Estimates for ideal, clean interfaces

Q: What does ML-r²SCAN+rVV10 give for In6S7 (001) on top of Sb2AsS2 (20-1)?
A: The interfacial work of separation is 0.28 J/m².

Task: estimate the ML-r²SCAN+rVV10 result for P-3m1 Ta2C(01-11) on I4/mcm Mo5Si3(101).
Answer: interfacial work of separation 4.66 J/m²

Q: What does ML-r²SCAN+rVV10 give for cubic ZnS (111)A on top of TlSbTe2 (0001)?
A: The interfacial work of separation is 0.28 J/m².

Q: What does ML-r²SCAN+rVV10 give for Ag (100) on top of CuAlSe2 (110) (remark: this method failed a lab check: work of separation)?
A: The interfacial work of separation is 0.9 J/m².

Task: estimate the ML-r²SCAN+rVV10 result for Ca (111) on top of NiSi (011).
Answer: interfacial work of separation 2.64 J/m²

Task: estimate the ML-r²SCAN+rVV10 result for Ir3Si (001) on top of BaSb2O6 (10-12) (remark: this method failed a lab check: work of separation).
Answer: interfacial work of separation 2.03 J/m²

Task: estimate the ML-r²SCAN+rVV10 result for TiSi2 (111) [Fddd] on top of Hf5Si3 (10-11).
Answer: interfacial work of separation 3.46 J/m²

Q: What does ML-r²SCAN+rVV10 give for Fe3Al2Si4 (021) on top of Rb2PtS2 (013) (remark: this method failed a lab check: work of separation)?
A: The interfacial work of separation is 1.51 J/m².

Q: What does ML-r²SCAN+rVV10 give for CuSbS2 (001) on top of Ga2S3 (010)?
A: The interfacial work of separation is 0.53 J/m².

Task: estimate the ML-r²SCAN+rVV10 result for Cu3Al (100) on top of PdSi (101).
Answer: interfacial work of separation 2.64 J/m²

Task: estimate the ML-r²SCAN+rVV10 result for SrMg (100) on top of BaMoO4 (001) (remark: this method failed a lab check: work of separation).
Answer: interfacial work of separation 0.86 J/m²

Q: What does ML-r²SCAN+rVV10 give for CoPt (100) on top of Ga (111)?
A: The interfacial work of separation is 3.79 J/m².